Machine-learning estimates, not calculations

| Crystal | Theory | Remark | W_sep [J/m2] |
|---|---|---|---|
| t-HfO₂ (001)/orthorhombic AlGaN₂ (010) [wurtzite (10-10)] interface | surrogate r2SCAN+rVV10 | - | 1.72 |
| monoclinic ZnAs₂ (100)/cubic Cu₃VS₄ (110) interface | surrogate r2SCAN+rVV10 | - | 0.78 |
| C11b TaNi₂ (001)/cubic TbHg (110) interface | surrogate r2SCAN+rVV10 | - | 3.26 |
| Im-3m Fe(111) on P-6m2 NbN(10-10) | surrogate r2SCAN+rVV10 | - | 2.92 |
| orthorhombic WP₂ (021)/cubic TaN (100) interface | surrogate r2SCAN+rVV10 | - | 2.4 |
| orthorhombic KAuO₂ (011)/hexagonal YSF (0001) interface | surrogate r2SCAN+rVV10 | - | 0.89 |
| Nb-terminated aluminium diboride-type NbB₂ (0001) covered by Ir (111) | surrogate r2SCAN+rVV10 | this method has passed no lab check, and failed one on pairs that react | 6.34 |
| cubic ScPdSb (110)/double perovskite Ca₃WO₆ (010) interface | surrogate r2SCAN+rVV10 | - | 1.61 |